Neural-network predictions for materials that may not exist (not simulated directly):

formula  space group  functional  formation energy [eV/atom]
Ca3Mg2As3Rh2  Pc  ML-DFT-r2SCAN  -0.9
bismuth tungsten oxide (Bi₁₄WO₂₄)  #1  ML-DFT-r2SCAN  -1.4